Estimates from a network trained on simulations for known or invented materials (not first-principles results).

When La₂OSn (P4/nmm) is calculated with ML-r2SCAN+rVV10, the bulk modulus B is 66 GPa.
We ran ML-r2SCAN on AgK₃LiNa₃S₄ (Ibam) (evaluated at temperature T = 300 K) and found that its median mean free path of heat carriers is 16 nm.
We ran ML-r2SCAN on ZnInSiN3 (C2221) and found that its theoretical density is 5.9 g/cm³.
When TeAs2S6 (P21/m) is calculated with ML-r2SCAN+rVV10 and r2SCAN, the highest polar LO phonon frequency is 397 1/cm.